Estimates, from a fitted model

ML-estimated melting point [K]:
AgTm3P2 is 1873
potassium rubidium vanadium oxide (K0.8Rb0.2VO3) is 840
molybdenum silicide (MoSi) is 2253
intermetallic Ru6W (I4/mmm, tetragonal) is 2453
EuH2I4 is 557
O5SSr2 is 1566
ClLiO3 (P2_13, cubic) is 501
intermetallic Sn3Au10 (P6_3/m, hexagonal) is 873